Estimates from a network trained on simulations for known or invented materials (not simulated directly)

ordered Mg0.75Hg0.25O in Cmmm, H interstitial defect
functional: ML-DD-RSH-CAM
remark: further charges may be stable
(+1/0) level relative to the valence band maximum: 3.24 eV

Ga4Cu3Pd3O12 in P21/c, (100) surface
functional: ML-r²SCAN
surface energy σ: 1.14 J m-2

ZnCoAg2 in Amm2
functional: ML-r²SCAN
ħω_p: 4.79 eV

amorphous 67.5SrO–32.5Ga2O3 (mol%)
functional: ML-r²SCAN
remark: a learned potential made the glass
predicted Eg (with band tails): 3.35 eV

amorphous 60.1SiO2–15.4Sc2O3–12.6Y2O3–11.9Al2O3 (mol%)
functional: ML-HSE
remark: a learned potential made the glass
predicted Eg (with band tails): 5.67 eV

Cu2Ga2Se3S in C2, S-site Cl, in the growth that favours it most
functional: ML-r2SCAN with HSE06 band edges
remark: further charges may be stable
formation energy ΔEf with the Fermi level at the center of the bandgap: 0.98 eV

InAs0.5P0.5/GaAs0.9375P0.0625 on InAs(001)
functional: ML-HSE06 with spin–orbit coupling
remark: this method failed a lab check
valence band offset (first layer relative to the second layer): -0.44 eV

monolayer PtTe2 on ZrTe2
functional: ML-r2SCAN+rVV10
work per unit area to rigidly separate the interface: 0.26 J m-2

ZnSiSe3 in C2/c, one zinc and one silicon atom with their lattice sites swapped, charge: 0
functional: ML-r2SCAN+U
close anti-site pair energy: 1.29 eV

CaHfTaIr2 in I-4m2
functional: ML-r²SCAN
shear modulus of elasticity: 45.3 GPa

NaPbYO4(110) in P4_122
functional: ML-r²SCAN
surface energy σ: 0.84 J m-2

amorphous Si13As7O55Te25
functional: ML-r2SCAN+D3
remark: a learned potential made the glass
predicted energy gap excluding band tails: 2.07 eV

1L ZrNCl on a 1T-TaSe2 electrode
functional: ML-r2SCAN+rVV10 with HSE06 band edges
remark: this method failed a lab check
electron Schottky barrier: 0.43 eV

ZrN(100)/RuSi(110)
functional: ML-r2SCAN+rVV10 with HSE06 band edges
remark: this method failed a lab check
electron Schottky barrier: 0.55 eV

ZnAlIrO4 in Imma
functional: ML-r²SCAN
bulk modulus K: 210 GPa

InAlTe3 in Cc, Te on Al's site
functional: ML-HSE
remark: further charges may be stable
(0/-1) level relative to the valence band maximum: 0.61 eV